# Approximate values from a learned model for materials that may not exist

[ML-r²SCAN] monoclinic Sr2CaLaO4 (P2/m, No. 10): K0 = 107 GPa
[ML-r²SCAN] monoclinic NaLa3P2O8F4 (C2/c, No. 15): K0 = 99 GPa
[ML-r²SCAN] Sc8As3PTe4 (R-3m): K0 = 80 GPa
[ML-r²SCAN] orthorhombic LiCoPS4 (Imma, No. 74): K0 = 64 GPa